{"compound": "BiTm3S6", "space_group": "P21/m", "method": "ML-r²SCAN shifted to the HSE06 gap", "refractive index n (λ → ∞)": 2.7}
{"compound": "Be4ZrN4", "space_group": "I422", "method": "ML-r²SCAN shifted to the HSE06 gap", "refractive index n (λ → ∞)": 2.4}
{"compound": "Li4CoI6F", "space_group": "I-4m2", "method": "ML-r²SCAN+U shifted to the HSE06 gap", "refractive index n (λ → ∞)": 2.2}
{"compound": "Rb2Cu3Ge5O14", "space_group": "P-1", "method": "ML-r²SCAN shifted to the HSE06 gap", "refractive index n (λ → ∞)": 1.7}
{"compound": "Ba2HgTe2", "space_group": "P4mm", "method": "ML-r²SCAN+rVV10 shifted to the HSE06 gap", "refractive index n (λ → ∞)": 2.8}
{"compound": "Tl2BaF5", "space_group": "Pbcm, #57", "method": "ML-r²SCAN+U shifted to the HSE06 gap", "refractive index n (λ → ∞)": 1.7}
{"compound": "Li4CuTiSi2O9", "space_group": "P4mm, #99", "method": "ML-r²SCAN shifted to the HSE06 gap", "refractive index n (λ → ∞)": 1.7}
{"compound": "Zr6TeMo2O21", "space_group": "P-1", "method": "ML-r²SCAN+U shifted to the HSE06 gap", "refractive index n (λ → ∞)": 2.1}
{"compound": "NbCl3", "space_group": "P31, #144", "method": "ML-r²SCAN+U+rVV10 shifted to the HSE06 gap", "refractive index n (λ → ∞)": 2.4}
{"compound": "MnGaO3", "space_group": "P63cm", "method": "ML-r²SCAN+U shifted to the HSE06 gap", "refractive index n (λ → ∞)": 2.1}
{"compound": "Ba2LuO3Br", "space_group": "P4/nmm", "method": "ML-r²SCAN shifted to the HSE06 gap", "refractive index n (λ → ∞)": 1.9}
{"compound": "Cs2RbInF6", "space_group": "Fm-3m, #225", "method": "ML-r²SCAN shifted to the HSE06 gap+SOC", "refractive index n (λ → ∞)": 1.48}
{"compound": "YCl2", "space_group": "Pbca, #61", "method": "ML-r²SCAN shifted to the HSE06 gap", "refractive index n (λ → ∞)": 2.3}
{"compound": "ZnMn2SiO6", "space_group": "R3, #146", "method": "ML-r²SCAN+U shifted to the HSE06 gap", "refractive index n (λ → ∞)": 2.5}
{"compound": "Sr2VN3", "space_group": "I212121, #24", "method": "ML-r²SCAN shifted to the HSE06 gap", "refractive index n (λ → ∞)": 2.5}
{"compound": "CuTiO3", "space_group": "P1, #1", "method": "ML-r²SCAN+U shifted to the HSE06 gap", "refractive index n (λ → ∞)": 2.3}
{"compound": "Rb3Rh2H9", "space_group": "Pnma", "method": "ML-r²SCAN shifted to the HSE06 gap", "refractive index n (λ → ∞)": 1.9}
{"compound": "ZnTiMoO6", "space_group": "Pbcn, #60", "method": "ML-r²SCAN shifted to the HSE06 gap", "refractive index n (λ → ∞)": 2.4}
{"compound": "CdCr2(As2O7)2", "space_group": "P-1, #2", "method": "ML-r²SCAN+U shifted to the HSE06 gap", "refractive index n (λ → ∞)": 1.8}
{"compound": "Cs2SnSb2Se6", "space_group": "P-3, #147", "method": "ML-r²SCAN+rVV10 shifted to the HSE06 gap", "refractive index n (λ → ∞)": 2.7}
{"compound": "ZnPb3F8", "space_group": "C222, #21", "method": "ML-r²SCAN+U shifted to the HSE06 gap", "refractive index n (λ → ∞)": 1.7}
{"compound": "CaLa3Ag3Sn2S11", "space_group": "R-3m, #166", "method": "ML-r²SCAN shifted to the HSE06 gap+SOC", "refractive index n (λ → ∞)": 2.7}
{"compound": "Cs3NaPu2O6", "space_group": "C2/m", "method": "ML-r²SCAN+rVV10 shifted to the HSE06 gap", "refractive index n (λ → ∞)": 1.9}
{"compound": "CaSc2Ge3S10", "space_group": "P21/m, #11", "method": "ML-r²SCAN shifted to the HSE06 gap", "refractive index n (λ → ∞)": 2.4}
{"compound": "(SOF3)(BF4)", "space_group": "R3m, #160", "method": "ML-r²SCAN+rVV10 shifted to the HSE06 gap", "refractive index n (λ → ∞)": 1.37}
{"compound": "Li4Zn3Se5O12", "space_group": "P21/c", "method": "ML-r²SCAN+rVV10 shifted to the HSE06 gap", "refractive index n (λ → ∞)": 1.8}
{"compound": "Si6GeB15N15", "space_group": "P2221, #17", "method": "ML-r²SCAN shifted to the HSE06 gap", "refractive index n (λ → ∞)": 2.2}
{"compound": "BaMgO2", "space_group": "Pna21", "method": "ML-r²SCAN shifted to the HSE06 gap", "refractive index n (λ → ∞)": 1.8}
{"compound": "C17H15BrP2O3", "space_group": "P-1, #2", "method": "ML-r²SCAN+rVV10 shifted to the HSE06 gap", "refractive index n (λ → ∞)": 1.8}
{"compound": "Pa(SeO4)2Br", "space_group": "P-3m1", "method": "ML-r²SCAN shifted to the HSE06 gap", "refractive index n (λ → ∞)": 1.9}
{"compound": "RhIrCl6", "space_group": "C2, #5", "method": "ML-r²SCAN+rVV10 shifted to the HSE06 gap", "refractive index n (λ → ∞)": 2.3}
{"compound": "AlIrS", "space_group": "Pmn21, #31", "method": "ML-r²SCAN shifted to the HSE06 gap+SOC", "refractive index n (λ → ∞)": 3.9}